According to ML-DFT (r2SCAN), Hf15AlC16 in Im-3m has a shear elastic modulus of 189 GPa.
At the ML-DFT (r2SCAN) level, Ga4Si13 in C2/m, no. 12 shows a shear elastic modulus of 56 GPa.
According to ML-DFT (r2SCAN), CaGa4GeP6 in C222 has a shear elastic modulus of 38 GPa.
According to ML-r2SCAN+rVV10, CsTh2Cl9 in P4_12_12, no. 92 has a shear elastic modulus of 10 GPa.
At the ML-r2SCAN+rVV10 level, Fr2PtSb2 in Cmcm, no. 63 shows a shear elastic modulus of 8 GPa.
At the ML-r2SCAN+rVV10 level, CaRu3Br11 in Ibam shows a shear elastic modulus of 9 GPa.
According to ML-DFT (PBEsol), LiTh2As3 in Immm, no. 71 has a shear elastic modulus of 44 GPa.
At the ML-DFT (r2SCAN) level, TaCrB3 in Cmcm, no. 63 shows a shear elastic modulus of 227 GPa.
At the ML-DFT (r2SCAN) level, Ba3Sn6Hg4B2 in P4/nmm, no. 129 shows a shear elastic modulus of 22 GPa.
According to ML-DFT (r2SCAN), Mg8IrPd2 in Immm, no. 71 has a shear elastic modulus of 30 GPa.
At the ML-DFT (r2SCAN) level, Ni2AlSi3 in C222_1, no. 20 shows a shear elastic modulus of 96 GPa.
At the ML-r2SCAN+U level, Ba3Sr3MnTeO10 in P21/c shows a shear elastic modulus of 46 GPa.